Machine-learning estimates, not calculations

Within surrogate HSE06, vanadium diffusing interstitially in 3C-silicon carbide (neutral charge state) is found to have a migration barrier of 2.49 eV.

Within ML-r2SCAN, argon diffusing interstitially in wurtzite aluminum nitride (neutral charge state) is found to have a migration barrier of 1.08 eV.

Within ML-r2SCAN, Au migration by the interstitial mechanism in ZnTe (F-43m) (zinc-blende, charge +1) is found to have a migration barrier of 0.37 eV.

Tungsten diffusing interstitially in rhombohedral lithium tantalate (neutral charge state) was studied in ML-predicted r2SCAN, where its migration barrier equals 1.72 eV.